compound; symmetry; case; functional; remark; result
tetragonal Sc₂TiSb₃; P4/nmm; (102) surface plane; ML-DFT (r2SCAN); -; γ_surf 0.80 J/m^2
GaAsSb (Sb content 31.25%)–Al₀.₁₂₅Ga₀.₈₇₅As₀.₃₇₅Sb₀.₆₂₅ heterointerface, (001) orientation, at the in-plane lattice constant of AlAs₀.₈₇₅Sb₀.₁₂₅; -; -; ML-HSE06 + spin-orbit coupling; this method failed a lab check; conduction band offset (Al₀.₁₂₅Ga₀.₈₇₅As₀.₃₇₅Sb₀.₆₂₅ relative to GaAs₀.₆₈₇₅Sb₀.₃₁₂₅) 0.28 eV
monoclinic CaThNb₂O₈; C2; (100) surface plane; ML-DFT (r2SCAN); -; E_vac − E_VBM 6.78 eV
orthorhombic PdAu₅Zn₆; Immm; -; ML-DFT (r2SCAN); -; predicted VBM–CBM gap 0.00 eV
amorphous Mg0.7Si0.3O1.3 on monolayer WS2; -; -; ML-r2SCAN with hybrid band edges; "a learned potential made the glass; this method failed a lab check"; electron injection barrier 2.77 eV
Ti2Pd3 on AlGaN2(000-1); -; -; ML-DFT (r2SCAN); -; γ_int 0.59 J/m^2
P₂S₃ bilayer (space group No. 2); -; -; ML-r2SCAN+rVV10; this method failed a lab check; work of adhesion (Wad) 0.231 J/m^2
monoclinic RbSnSbTe₃; P2₁/m; neutral vacant Te site, Te-rich; ML-r2SCAN+rVV10; -; energy of formation 1.68 eV
non-crystalline tungsten zirconium silicon oxide (W₀.₆₂Zr₀.₃₅Si₀.₀₃O₂.₆₂); -; -; ML-r2SCAN+rVV10; a learned potential made the glass; formation energy per atom -2.67 eV atom⁻¹
non-crystalline lanthanum zirconium aluminum oxide (La₀.₅₄Zr₀.₂₈Al₀.₁₈O₁.₆₄); -; -; ML-r2SCAN+rVV10; a learned potential made the glass; modulus of elasticity in tension 98 GPa
rhombohedral B; R-3m; substitutional Be dopant; ML-r2SCAN with HSE06 band edges; further charges may be stable; charge-state transition level (0/-1) referenced to the VBM 0.38 eV
rhombohedral BaLaGaTiO₆; R3; -; ML-r2SCANh; without LO-TO splitting; highest optical phonon frequency at Γ 769 1/cm
non-crystalline Si₃₂.₇Zr₈.₂O₁₄.₂N₄₅; -; -; ML-r2SCAN+rVV10; a learned potential made the glass; formation energy per atom -1.60 eV atom⁻¹
ZrOs2 on InGaP2(001); -; -; ML-r2SCAN with HSE06 band edges; this method failed a lab check; Schottky barrier to the conduction band 0.65 eV
AgIn3As2Se2; P-4m2; -; ML-r2SCAN+rVV10; -; predicted VBM–CBM gap 0.09 eV
BaSi2-type SrGe₂; -; substitutional Ga on the Ge site; ML-r2SCAN with HSE06 band edges; further charges may be stable; charge-state transition level (0/-1) referenced to the VBM 0.17 eV